Rough figures, taken from calculations and perturbed at random.

Question: For the H-Sr pair (H_i–Sr_Zr) in monoclinic ZrO2 (P2_1/c), what is the transition level ε(-3/-1) measured from the VBM in approximate r2SCAN? Answer: about 4.24 eV.
The table lists the approximate PBE0 transition level ε(0/+1) measured from the VBM for the Sc-N pair (Sc_Hf–N_O) in monoclinic ordered Hf0.5Zr0.5O2 (Pc, long-range-ordered alloy) as about 2.57 eV.
Our approximate HSE06 estimate of the transition level ε(+1/+4) measured from the VBM for the vacancy-S pair (V_In–S_P) in cubic InP (F-43m) (remark: S_P–v_In(+4) can rearrange into a lower defect; the host may rearrange around S_P–v_In(+4); S_P–v_In(+1) can rearrange into a lower defect; S_P–v_In can rearrange into a lower defect; at or just beyond a band edge in HSE06) is about 0.24 eV.
The transition level ε(-1/0) measured from the VBM that approximate r2SCAN assigns to the N-Mg pair (N_O–Mg_Zn) in wurtzite ZnO is about 1.08 eV.
The approximate HSE06 functional places the transition level ε(0/+3) measured from the VBM for the vacancy-W pair (V_In–W_In) in bixbyite In2O3 (remark: the host may rearrange around W_In–v_In(+3)) at 1.3 eV.
For the Ti-C pair (Ti_Hf–C_O) in o-HfO2 (Pca2_1), we find the approximate r2SCAN transition level ε(-2/+2) measured from the VBM to be 2.82 eV.
In the case of the Al-Al pair (Al_Si–Al_Si) in orthorhombic Si2N2O (Cmc2_1), the transition level ε(-1/0) measured from the VBM from approximate PBE0 is about 1.26 eV.
The transition level ε(+1/+2) measured from the VBM obtained with approximate PBE0 for the La-F pair (La_Al–F_O) in corundum (Al2O3) is about 0.65 eV.
Going by approximate PBE0, the transition level ε(-2/-1) measured from the VBM for the Ti-N pair (Ti_Zr–N_O) in monoclinic ZrO2 should be 4.46 eV.
When the In-C pair (In_Hf–C_O) in monoclinic HfO2 (remark: the host may rearrange around C_O–In_Hf(+2)) is treated with approximate HSE06, the transition level ε(0/+2) measured from the VBM is 2.51 eV.
According to approximate HSE06, the transition level ε(-3/-2) measured from the VBM for C on Si's site next to O on N's site in β-Si3N4 (P63/m) (remark: some electrons of C_Si–O_N(-3) may be the host's own) equals about 4.86 eV.
Approximate PBE0 puts the transition level ε(+3/+5) measured from the VBM for the N-F pair (N_O–F_O) in bixbyite Y2O3 (remark: F_O–N_O(+5) may not be converged) at 1.6 eV.
Using approximate PBE0, we find that the transition level ε(-2/-1) measured from the VBM for the La-La pair (La_Zr–La_Zr) in tetragonal ZrSiO4 (I4_1/amd) is about 1.1 eV.
Property: transition level ε(-4/-3) measured from the VBM; system: the H-C pair (H_i–C_Al) in alpha-Al2O3 (remark: C_Al–H_i(-4) can rearrange into a lower defect; some electrons of C_Al–H_i(-4) may be the host's own; C_Al–H_i(-4) may not be converged; the host may rearrange around C_Al–H_i(-3)); approximate r2SCAN value: 7.28 eV.
According to approximate HSE06, the transition level ε(0/+1) measured from the VBM for the Nb-Al pair (Nb_Ti–Al_Ti) in anatase TiO2 (I4_1/amd) equals 0.63 eV.
Going by approximate PBE0, the transition level ε(-3/-2) measured from the VBM for the vacancy-Ca pair (V_O–Ca_Hf) in baddeleyite-type HfO2 (remark: at or just beyond a band edge in HSE06) should be about 6.3 eV.
Modelling B on C's site next to a vacancy of Si in 4H-SiC (P63mc) (remark: B_C–v_Si(0) can rearrange into a lower defect; B_C–v_Si can rearrange into a lower defect) with approximate HSE06, one finds that the transition level ε(0/+3) measured from the VBM is about 0.62 eV.
Result for the N-Nb pair (N_i–Nb_Hf) in monoclinic HfO2 (P2_1/c) (remark: Nb_Hf–N_i(-3) can rearrange into a lower defect; Nb_Hf–N_i can rearrange into a lower defect), approximate HSE06 level, transition level ε(-4/-3) measured from the VBM: 4.9 eV.
